Throughout this document, values are a machine-learned model's estimates of what the named functional would produce, not calculations or measurements. Some random noise has been added.

Based on ML-predicted r²SCAN, the bulk-to-interface transfer energy (dopant energy at the best interface site minus that in the semiconductor) for an interstitial Nb atom where PtGe₂ meets Si(110) (remark: an idealized interface) is estimated at -2.1 eV.
For interstitial vanadium neighboring interstitial Zn in aluminum arsenide, we find the ML-predicted HSE06 binding energy of the complex for neutral pair from neutral constituents (energy released on pairing) to be 1.1 eV.
We report the ML-predicted HSE06 association energy (positive means attraction) for neutral pair from neutral constituents for the Cl_N–Fe_i complex in h-BN (P6_3/mmc) as 2.8 eV.
Question: For a single Al atom replacing Si in the interfacial region of Nb₃Ge (A15)/SiGe(110) (remark: an idealized interface), what is the bulk-to-interface segregation energy in ML-predicted r²SCAN? Answer: -0.8 eV.
With the ML-predicted HSE06 functional, the attachment energy (one extra neutral interstitial joining a neutral cluster, positive if bound) for interstitial Ni held at the vacancy-centred Mg2V cluster in diamond-cubic Ge (#227) works out to about 1.55 eV.
In the case of CuAu(101) on tugarinovite-structured MoO₂(1̄01) with 2.8 atoms of B per square nanometre between them (remark: not checked against measurements), the relaxed work of separation from ML-predicted r²SCAN is 0.8 J m-2.
For a substitutional Ca impurity at the Al site complexed with a substitutional P impurity at the O site in θ-aluminium oxide (C2/m), ML-predicted HSE06 gives the binding energy Eb (neutral defects, positive means attraction) as 0.9 eV.
Property: work of separation; system: the Sb(0001)/Al₂O₃(100) (β-gallia type) junction incorporating 8.2 F atoms per square nanometre (remark: this method failed a lab check: a work of adhesion's change between two substrates); ML-predicted r²SCAN+rVV10 value: 0.4 J m-2.
The value we adopt for the ML-predicted HSE06 binding energy (positive if they attract) (between neutral defects) of a vacancy of Si next to interstitial S in zinc-blende SiGe (F-43m, an ordered alloy) is about 3.45 eV.
The ML-predicted HSE06 number for the total association energy (energy released when the vacancy and all dopants come together, all species neutral) of a dopant-vacancy complex of composition Si2As2V in germanium (Ge) is 2.9 eV.
With exchange and correlation described by ML-predicted HSE06, the binding energy Eb (neutral defects, > 0 is attractive) for Sr on Si's site next to interstitial H in diamond cubic Si (Fd-3m) is 2.07 eV.
Method: ML-predicted HSE06; property: neutral-interstitial binding energy; structure: an interstitial H atom attached to a vacancy whose nearest neighbours include three Se in diamond-cubic germanium; value: about 1.81 eV.
For a film of Al(001) on molybdenum disilicide-structured MoSi₂(001) with Cl at 1 monolayer coverage at the interface (remark: this method has passed no lab check, and failed one on pairs that react), the interfacial work of separation at the ML-predicted r²SCAN+rVV10 level of theory is about 1.4 J m-2.
Using ML-predicted HSE06, we find that the interstitial-to-cluster binding energy for the Fe interstitial attached to a single Sn2V defect in α-Ge (remark: all defects neutral) is 2.3 eV.
Based on ML-predicted HSE06, the incremental interstitial binding energy for one H atom in an interstitial position trapped by the Sb4V cluster in diamond-cubic germanium (remark: all defects neutral) is estimated at 0.6 eV.
